Estimated by a model fitted to DFT

## HfO2 (Pca21), W on the Hf site beside Mo in place of one Hf atom
ML-estimated HSE06 results
association energy for Mo_Hf(-1) + W_Hf(-1) → Mo_Hf–W_Hf(-2): 0.29 eV

## zinc-blende GaAs, first-neighbour pair formed by Be substituting for Ga and a single F interstitial
ML-estimated HSE06 results
binding energy at E_F = the valence band's top: 0.7 eV

## cubic Sc2O3, Zr_Sc substitution paired with a Co_i interstitial
ML-HSE06 results
binding energy (positive if they attract) (Zr_Sc(-1) + Co_i(-1) → Zr_Sc–Co_i(-2)): 0.42 eV

## diamond (C), nearest-neighbour pair of Ba occupying one C site and interstitial Cr
surrogate HSE06 results
fixed-charge binding energy (q = +1): 4.57 eV

## alpha-BeO, nearest-neighbor pair of niobium in place of one beryllium atom and silver substituting for beryllium
ML-predicted HSE06 results
binding energy with pair and constituents neutral: 5.1 eV

## wurtzite ZnO (P63mc), Sn occupying one Zn site next to Ga substituting for Zn
estimated HSE06 results
charge-neutral pair binding energy: -0.05 eV

## bixbyite In2O3 (Ia-3), beryllium at an indium site paired with an yttrium atom occupying an indium site
surrogate HSE06 results
complex binding energy with E_F at mid-gap: 0.19 eV

## wurtzite GaN (P63mc), Ga_i-N_i pair
ML-predicted HSE06 results
binding energy of the pair in charge state +3: 1.03 eV

## 4H-SiC (P63mc), Pd_Si-S_C pair
ML-HSE06 results
energy gain upon Pd_Si(0) + S_C(+2) → Pd_Si–S_C(+2): 0.71 eV

## θ-Al2O3, Cl interstitial and Mg at a site normally held by Al on neighbouring sites
surrogate HSE06 results
binding energy (attraction positive) for Mg_Al(0) + Cl_i(+2) → Mg_Al–Cl_i(+2): 1.14 eV

## diamond cubic Si (Fd-3m), Li on Si's site next to interstitial vanadium (V, which isn't a vacancy)
estimated HSE06 results
pairing energy for neutral pair from neutral constituents (positive if bound): 2.45 eV

## monoclinic ZrO2, Ba_Zr-Na_i complex
ML-estimated HSE06 results
binding energy (positive if they attract) (Ba_Zr(0) + Na_i(+1) → Ba_Zr–Na_i(+1)): 0.38 eV

## beta-Ga2O3, complex of a Fe_Ga substitution and a Na_Ga substitution
surrogate HSE06 results
binding energy (positive if they attract) (Fe_Ga(0) + Na_Ga(-2) → Fe_Ga–Na_Ga(-2)): 0.08 eV

## orthorhombic Si2N2O, complex of F substituting for N and interstitial Fe
ML-HSE06 results
binding energy of the pair in charge state +2: 0.32 eV

## tetragonal SrTiO3, substitutional scandium on the strontium sublattice beside arsenic substituting for strontium
surrogate HSE06 results
pair binding energy for a Fermi level at the host's own trapped hole's level: 0.2 eV

## bulk 2H-MoS2, 1NN complex of one Ta atom in place of a host Mo atom with Al occupying one Mo site
ML-estimated HSE06 results
complex binding energy for total charge -1: -0.12 eV

## InGaZnO4 (P2/m), Ti atom occupying a Zn site paired with substitutional Y on the Zn sublattice, an ordered alloy
ML-HSE06 results
Fermi-level-dependent binding energy at mid-gap: -0.47 eV

## zircon-type HfSiO4, Te at an O site paired with an extra, interstitial N atom
ML-estimated HSE06 results
complex binding energy with E_F at the conduction band's bottom: -0.72 eV

## HfZrO4 (Pc), C substituting for O with Ag at a site normally held by Zr as its nearest neighbour, an ordered alloy
estimated HSE06 results
binding energy with the Fermi level at the conduction band's bottom: -0.89 eV

## bulk hexagonal BN, In at a B site next to Mo at a B site
ML-predicted HSE06 results
binding energy when E_F lies at the valence band's top: 0.15 eV

## zinc-blende GaSb, Ba in place of one Ga atom paired with Ga in place of one Sb atom
surrogate HSE06 results
charge-conserving binding energy for Ba_Ga(-1) + Ga_Sb(0) → Ba_Ga–Ga_Sb(-1): 0.67 eV

## zinc-blende ZnS (F-43m), single Si atom replacing S as a nearest neighbour of one Cu atom in an interstitial position
surrogate HSE06 results
pair binding energy at total charge -1: 1.69 eV

## rhombohedral perovskite LaAlO3, nearest-neighbor pair of an aluminum vacancy and boron replacing a lanthanum atom
surrogate HSE06 results
binding energy (positive if they attract) (Fermi level at the conduction band's bottom): -0.56 eV

## α-quartz GeO2 (P3121), vacancy left by a missing Ge atom as a nearest neighbour of C at a site normally held by Ge
ML-predicted HSE06 results
energy lowering upon pairing, C_Ge(0) + v_Ge(-2) → C_Ge–v_Ge(-2): 0.97 eV

## rutile TiO2, C occupying one O site as a nearest neighbour of the Nb_Ti substitutional defect
surrogate HSE06 results
binding energy (positive if they attract) (C_O(+6) + Nb_Ti(+1) → C_O–Nb_Ti(+7)): -0.09 eV

## romarchite (SnO), Ge replacing a Sn atom paired with a N interstitial
estimated HSE06 results
charge-conserving binding energy for Ge_Sn(0) + N_i(-1) → Ge_Sn–N_i(-1): 0.19 eV

## alpha-Ge, substitutional Sb on the Ge site immediately neighbouring C on the Ge sublattice
surrogate HSE06 results
binding energy (positive if they attract) (Fermi level at the conduction band's bottom): 0.13 eV

## wurtzite AlN, nearest-neighbor pair of substitutional titanium on the aluminum sublattice and manganese substituting for aluminum
ML-HSE06 results
binding energy of the complex formed via Mn_Al(-1) + Ti_Al(0) → Mn_Al–Ti_Al(-1): 0.3 eV

## bixbyite Y2O3, yttrium vacancy next to a Fe_i interstitial
estimated HSE06 results
binding energy at E_F = the conduction band's bottom: 0.69 eV

## β-Si3N4 (P63/m), P on Si's site next to Zr on Si's site
ML-HSE06 results
energy lowering upon pairing, P_Si(+1) + Zr_Si(0) → P_Si–Zr_Si(+1): 0.28 eV

## α-quartz SiO2, Y_Si substitutional defect with interstitial Na as its nearest neighbour
ML-HSE06 results
complex binding energy with E_F at the conduction band's bottom: 0.2 eV

## zircon, ZrSiO4, nearest-neighbour pair of substitutional Mg on the Si site and a single S atom replacing O
surrogate HSE06 results
binding energy (positive if they attract) (Mg_Si(-2) + S_O(0) → Mg_Si–S_O(-2)): 0.34 eV